Estimates from a network trained on simulations for materials that may not exist.

When the Mg₂PN₃(100)/cubic CdSe(110) interface is calculated with ML-r2SCAN+rVV10 with HSE06 band edges, the valence band step from CdSe to Mg₂PN₃ is 0.20 eV. When Hg0.6875Mg0.3125Se/InSb on GaSb(001) is calculated with ML-HSE06 + spin-orbit coupling (remark: this method failed a lab check), the valence band step from InSb to Hg₀.₆₈₇₅Mg₀.₃₁₂₅Se is -1.35 eV. We ran ML-r²SCAN on the interface between ScRu and diamond(001) and found that its areal energy density of the interface is 2.96 J/m². We ran ML-r²SCAN on BaSr₂Ca₃V₆O₂₁ (space group Cm) and found that its optical permittivity ε_opt is 3.51. We ran ML-HSE06 + spin-orbit coupling on Al₀.₈₁₂₅Ga₀.₁₈₇₅As/AlAs₀.₄₃₇₅Sb₀.₅₆₂₅ grown on InP(001) (remark: this method failed a lab check) and found that its conduction band step from Al₀.₈₁₂₅Ga₀.₁₈₇₅As to AlAs₀.₄₃₇₅Sb₀.₅₆₂₅ is 0.25 eV. When ZrO₂-Ga₂O₃-GeO₂ glass (molar ratio 67.1:15.6:17.3) is calculated with ML-r²SCAN (remark: a learned potential made the glass), the total dielectric constant (electronic + ionic) is 17.4. We ran ML-HSE06 + spin-orbit coupling on In₀.₃₁₂₅Ga₀.₆₈₇₅As₀.₈₁₂₅Sb₀.₁₈₇₅/Al₀.₈₇₅Ga₀.₁₂₅As₀.₃₇₅Sb₀.₆₂₅ grown on GaAs(001) (remark: this method failed a lab check) and found that its conduction band step from In₀.₃₁₂₅Ga₀.₆₈₇₅As₀.₈₁₂₅Sb₀.₁₈₇₅ to Al₀.₈₇₅Ga₀.₁₂₅As₀.₃₇₅Sb₀.₆₂₅ is 0.30 eV. When Fm-3m Li2S(110) on Ama2 Sr2SnS4(010) is calculated with ML-r2SCAN+rVV10 with HSE06 band edges, the valence band step from Sr₂SnS₄ to Li₂S is 0.21 eV. When VIrP (space group Pnma) is calculated with ML-r²SCAN, the optical dielectric constant calculated with r2SCAN is 30.0. We ran ML-r²SCAN on Y₆CrGe₂S₁₄ (space group P1) and found that its me* is 4.0 m_e. When LaGe₂Ir (space group Cmcm) is calculated with ML-r²SCAN, the Drude plasma energy ħΩ_p is 4.44 eV. When AgAc₃MgO₆ (space group R3m) is calculated with ML-r²SCAN, the E_form is -2.95 eV per atom.